Estimated by a model fitted to DFT

Formula & Space group & Case & Functional & Remark & Result \\
\hline
cubic SZn & - & gallium–hydrogen complex (Ga$_\text{Zn}$–H$_\text{i}$) & ML-predicted HSE06 & shallow levels aren't counted & transition level (0/+2) above E$_v$ 1.49 eV \\
zinc-blende Si$_{0.5}$Ge$_{0.5}$ & - & fluorine–sulfur complex (F$_\text{Si}$–S$_\text{Si}$), an ordered alloy & ML-estimated HSE06 & shallow levels aren't counted & triple donor level (+2/+3) above E$_v$ 0.03 eV \\
cubic Sc2O3 & Ia-3 & F on O's site next to Mo on Sc's site & ML-predicted HSE06 & shallow levels aren't counted & triple donor level (+2/+3) above E$_v$ 2.29 eV \\
CdTe & - & bromine–tungsten complex (Br$_\text{Te}$–W$_\text{Cd}$) & estimated HSE06 & - & pair binding energy for neutral pair from neutral constituents (energy cost of separating the pair) 0.39 eV \\
diamond-cubic C & - & V$_\text{C}$-mediated Ni$_\text{C}$ diffusion, q=0 & estimated r2SCAN & - & migration barrier 7.66 eV \\
ordered ferroelectric Hf$_{0.5}$Zr$_{0.5}$O$_2$ & - & interstitial phosphorus diffusion, q=+1 & ML-predicted r2SCAN & - & migration barrier 1.13 eV \\
zinc-blende GaSb & F-43m & In on Ga's site next to interstitial Li & ML-predicted HSE06 & - & pair binding energy for Fermi level at the valence band maximum (energy cost of separating the pair) 0.03 eV \\
Ge & - & beryllium–hydrogen complex (Be$_\text{Ge}$–H$_\text{i}$) & ML-HSE06 & - & pair binding energy for Be$_\text{Ge}^{-2}$ + H$_\text{i}^{+1}$ -> (Be$_\text{Ge}$-H$_\text{i}$)$^{-1}$ (energy cost of separating the pair) 1.12 eV \\